# Properties predicted by machine learning for possibly hypothetical materials (not simulated directly)

[ML-r2SCAN with HSE06 band edges] W₅Si₃/Si(111) contact, with Ga segregation (remark: this method failed a lab check): electron barrier height = 0.59 eV
[ML-r2SCAN with HSE06 band edges] ZnZrNb2O8 in P2, Ti on Nb's site (remark: further charges may be stable): (0/-) defect level above the top of the valence band = 1.00 eV